Estimated by a model fitted to DFT

ML-predicted r²SCAN+rVV10 run on I41/amd Sn(100) on R-3 La4Ti3O12(01-12) (remark: this method failed a lab check: work of separation) finished: work of separation = 0.7 J m⁻²
ML-predicted r²SCAN+rVV10 run on R-3m SrNiF6(11-20) on P212121 BeO2H2(001) finished: work of separation = 0.7 J m⁻²
ML-predicted r²SCAN+rVV10 run on Li (110) on top of SrMoO4 (112) (remark: this method failed a lab check: a work of adhesion's change between two substrates) finished: work of separation = 1.2 J m⁻²
ML-predicted r²SCAN+rVV10 run on rhombohedral PtCoO2 (0001)/cubic HfW2 (100) interface finished: work of separation = 6.8 J m⁻²
ML-predicted r²SCAN+rVV10 run on Pnma SrRuO3(010) on P-3m1 TiTe2(0001) finished: work of separation = 0.8 J m⁻²
ML-predicted r²SCAN+rVV10 run on cubic Co (111)/cubic NdZn (100) interface finished: work of separation = 3.2 J m⁻²
ML-predicted r²SCAN+rVV10 run on cubic HoTe (100)/trigonal MgCl2 (0001) interface (remark: this method failed a lab check: work of separation) finished: work of separation = 0.3 J m⁻²
ML-predicted r²SCAN+rVV10 run on tetragonal ZnAl2Se4 (100)/monoclinic ZrSe3 (001) interface finished: work of separation = 0.2 J m⁻²